Estimates, from a fitted model

# ML-estimated static dielectric constant; ML-estimated high-frequency dielectric constant
SmTl6PC3O13 is 20.5 3.82
Al2S0.05O2.95 is 10.1 3.04
Ba2Ni(ClO)2 is 11.8 3.85
fluorine is 2.82 2.24
Sr0.15Eu0.85O is 24.3 6.7
KMg0.9Zn0.1PO4 is 6.4 2.35
EuAl3(TmO3)4 is 15.5 3.64
CoSi2IrMoO10 is 8.5 4.20
Li2Cd2S3O12 is 7.4 2.67
Sr3Lu10GeO20 is 16.9 3.82
CsAlZn2Ge2O8 is 7.2 2.74
Sr3SnSe is 18.7 10.7
CrInF6 is 5.7 2.27
Al0.77In0.23N is 9.7 4.56
P42nm Mg2BiO6 is 11.1 4.19